Surrogate-model predictions

monoclinic HfO2 [P21/c], 1NN complex of a single Hf vacancy with the O_i defect
functional: ML-predicted HSE06
remark: shallow levels aren't counted
transition level above valence band (-4/-6): 3.42 eV

wurtzite AlN, Te_N substitutional defect and an extra Cl atom between lattice sites on neighbouring sites
functional: estimated HSE06
remark: shallow levels aren't counted
position of the +2/+1 level above the VBM: 2.65 eV

elemental silicon-I, sodium interstitial defect neighboring substitutional vanadium
functional: ML-predicted hybrid DFT (HSE06)
remark: shallow levels aren't counted
(+/0) defect level above the top of the valence band: 0.53 eV